Neural-network predictions for materials that may not exist (not simulated directly).

Compound; Symmetry; System; Functional; Result
monoclinic Y3S4; No. 12; -; ML-r2SCAN; reflectance (650 nm) 8 %
Y3Mg3Zn2Ga; P-62m; -; ML-r2SCAN; elastic constant (C13) 53 GPa
fluorite-type In2Pt; -; -; ML-r2SCAN; reflectance (650 nm) 81 %
monoclinic RuCdNd2O6; No. 14; -; ML-r2SCAN; vibrational free energy (200 K) 42 meV/atom
orthorhombic VCrLa2O7; No. 63; 300 K; ML-r2SCAN+U; frequency below which heat is carried (90%) 256 cm-1
ZrTi3Al2Ga6O20; P3m1; -; ML-r2SCAN shifted to the HSE06 gap; predicted onset above band gap 0.23 eV
orthorhombic ZnBaOS; No. 63; -; ML-r2SCAN+SOC; conduction spin splitting coefficient α 0.000 eV Å
tetragonal Pb2CuIn4Mg6; No. 123; -; ML-r2SCAN; reflectance (550 nm) 81 %
NaNbSiS9O32; P-1; -; ML-r2SCAN; strongest infrared line 1002 cm-1
cubic Ni16Sc6B7; No. 225; -; ML-r2SCAN; elastic constant (C11) 320 GPa
trigonal Ga4Ir5W; No. 162; -; ML-r2SCAN; interband ε2 (3 eV) 15
Ba9InGa10As17; Cm; -; ML-r2SCAN; largest longitudinal d 6 pC/N
trigonal WNbScC3; No. 156; -; ML-r2SCAN; cohesive energy 7.5 eV/atom
monoclinic Li2CoS2O8; -; -; ML-r2SCAN+U and HSE06; birefringence 0.02
rhombohedral ZnCs4Sb2; No. 166; 300 K; ML-r2SCAN+rVV10; lattice thermal diffusivity 0.6 mm²/s
SrCa16In4Ga6As22; R-3m; -; ML-r2SCAN; cohesive energy 3.6 eV/atom